Machine-learning estimates, not calculations

CaF2 [Fm-3m], Si on F's site next to Ti on Ca's site by surrogate HSE06 (remark: shallow levels aren't counted) => Ec − ε(-/2-) 1.68 eV
ZnTe (zinc telluride), Zn vacancy neighboring interstitial O by surrogate HSE06 (remark: shallow levels aren't counted) => Ec − ε(+/0) 2.17 eV
zinc-blende SiGe [F-43m], Cu on Ge's site next to Zn on Si's site, an ordered alloy by ML-HSE06 (remark: shallow levels aren't counted) => Ec − ε(2-/3-) 0.08 eV
InGaZnO4 (IGZO) [P2/m], In-site Be neighboring Ga-site Ge, ordered arrangement of the alloy atoms by ML-HSE06 (remark: shallow levels aren't counted) => Ec − ε(+/0) 2.51 eV
bixbyite In2O3 [Ia-3], Al on In's site next to Te on O's site by estimated HSE06 (remark: shallow levels aren't counted) => Ec − ε(4+/2+) 1.68 eV
monoclinic ZrO2 [P21/c], Cd on Zr's site next to Hf on Zr's site by ML-estimated HSE06 (remark: shallow levels aren't counted) => Ec − ε(+/0) 4.78 eV
monoclinic gallium oxide, Ga-site Mg neighboring interstitial K by ML-HSE06 (remark: shallow levels aren't counted) => Ec − ε(+/0) 3.72 eV
4H-SiC [P63mc], O on C's site next to Sc on Si's site by estimated HSE06 (remark: shallow levels aren't counted) => Ec − ε(0/-) 0.38 eV
sinoite (disilicon dinitride oxide), Si-site Na neighboring O-site S by ML-HSE06 (remark: shallow levels aren't counted) => Ec − ε(-/2-) 3.21 eV
quartz (silica) [P3221], Si-site Nb neighboring interstitial Fe by ML-estimated HSE06 (remark: shallow levels aren't counted) => Ec − ε(3+/2+) 6.97 eV
hexagonal La2O3 [P-3m1], Si on La's site next to interstitial N by estimated HSE06 (remark: shallow levels aren't counted) => Ec − ε(0/2-) 0.67 eV
cubic Sc2O3 [Ia-3], B on Sc's site next to S on O's site by estimated HSE06 (remark: shallow levels aren't counted) => Ec − ε(4+/2+) 4.01 eV
α-Al2O3 [R-3c], Y on Al's site next to interstitial N by surrogate HSE06 (remark: shallow levels aren't counted) => Ec − ε(3+/2+) 7.75 eV
GaSb (gallium antimonide), Sb-site As neighboring Sb-site F by ML-HSE06 (remark: shallow levels aren't counted) => Ec − ε(0/2-) 0.1 eV
C-type yttrium oxide, Y-site As neighboring interstitial N by ML-predicted HSE06 (remark: shallow levels aren't counted) => Ec − ε(3-/5-) 0.5 eV
GaN (gallium nitride), Ga-site Ca neighboring the N self-interstitial by estimated HSE06 (remark: shallow levels aren't counted) => Ec − ε(2+/+) 2.33 eV